Estimated by a model fitted to DFT

{"formula": "Os(10-11) [P63/mmc]/Ta2B(211) [I4/mcm] junction", "xc": "ML-predicted r2SCAN+rVV10", "ideal work of separation (W_sep) [J m⁻²]": 6.22}
{"formula": "Fd-3m PrPt2(111) on P63/mmc TaS2(0001)", "xc": "ML-predicted r2SCAN+rVV10", "ideal work of separation (W_sep) [J m⁻²]": 2.3}
{"formula": "Zr(10-10) [P63/mmc]/C(0001) [P63/mmc] junction", "xc": "ML-predicted r2SCAN+rVV10", "ideal work of separation (W_sep) [J m⁻²]": 1.06}
{"formula": "MoN(10-11) [P63mc]/GeO2(10-10) [P3121] junction", "xc": "ML-predicted r2SCAN+rVV10", "remark": "this method failed a lab check: work of separation", "ideal work of separation (W_sep) [J m⁻²]": 3.12}
{"formula": "Cmcm YSi(010) on P63/mcm Hf5Al3N(10-11)", "xc": "ML-predicted r2SCAN+rVV10", "ideal work of separation (W_sep) [J m⁻²]": 2.53}
{"formula": "YPt3(111) [Pm-3m]/Ge(111) [Fd-3m] junction", "xc": "ML-predicted r2SCAN+rVV10", "remark": "this method failed a lab check: work of separation", "ideal work of separation (W_sep) [J m⁻²]": 2.66}
{"formula": "PbBrF(001) [P4/nmm]/ZnTe(110) [F-43m] junction", "xc": "ML-predicted r2SCAN+rVV10", "ideal work of separation (W_sep) [J m⁻²]": 0.25}
{"formula": "SrNbO3(101) [Pnma]/BaSrTi2O6(110) [I4mm] [perovskite (100)] junction", "xc": "ML-predicted r2SCAN+rVV10", "remark": "this method failed a lab check: work of separation", "ideal work of separation (W_sep) [J m⁻²]": 3.31}